A machine-learned model estimated all of the following values to approximate the stated functional; they are not calculations or measurements. Some random noise has been added.

For Al substituting for Si at the interface of Si(110) with an overlayer of Ir (fcc) (remark: an idealized interface), the energy of segregation (dopant at the optimal interface site minus dopant in the semiconductor) expected from surrogate r²SCAN is -1.5 eV.
The surrogate HSE06 binding energy (positive if they attract) (between neutral defects) for Mo_i–B_i in diamond-cubic Ge is 2.2 eV.
Surrogate r2SCAN+rVV10 puts the relaxed separation energy per unit area for the Bi(0001)/GaN(10-10) junction incorporating Zr at a dose of 2.3e14 cm^-2 (remark: this method failed its lab check) at 1.4 J m-2.
Surrogate r²SCAN | the amorphous HfO2/Si3Ge(001) heterointerface hosting the C interstitial (remark: an idealized interface; a learned potential made the glass) | dopant segregation energy (best interface site relative to the semiconductor interior, negative if the interface is preferred) | about -0.70 eV
The surrogate HSE06 data give the binding energy of the added interstitial for interstitial O trapped by a vacancy decorated with one Ga on adjacent substitutional sites in diamond-cubic Ge (remark: all defects neutral) as about 1.9 eV.
For the interfacial segregation energy for the Sc_i defect placed at the Ni2Si-on-Ge(001) interface (remark: an idealized interface), the surrogate r²SCAN value is -2.80 eV.
At the surrogate HSE06 level, the Eb (neutral pair from neutral constituents, positive means attraction) for the (N_i–F_C) defect complex in C (Fd-3m) is about 5.58 eV.
In the surrogate r²SCAN description of a substitutional Be atom sitting between the Zr3Cu4Si2 (relaxed from COD 1539121) film and the Si(110) surface (remark: an idealized interface), the dopant segregation energy is -1.7 eV.
If you need the binding energy of the complex for neutral pair from neutral constituents (positive = bound) for a pair made of the Al interstitial and a Cu substitutional (Alᵢ–Cu_Si) in diamond cubic silicon (Fd3̄m), surrogate HSE06 gives 3.5 eV.
The surrogate r²SCAN data give the work of adhesion (energy per area to part the interface into relaxed surfaces, leaving the impurity where the energy is lower) for CuPd(110) deposited over an amount of F equivalent to 0.44 ML on MgF2(101) (remark: not checked against measurements) as 0.7 J m-2.
